{"compound": "88.9TeO2·11.1Na2O glass", "method": "ML-r²SCAN with HSE06's shift", "remark": "a learned potential made the glass; this method failed a lab check", "predicted Tauc gap [eV]": 3.60}